# Predictions of a model fitted to DFT for known or invented materials (not calculations)

When the Li₂S(111)/SrCaSn(100) interface is calculated with ML-r2SCAN+rVV10, the shortest distance across the interface is 2.77 Å.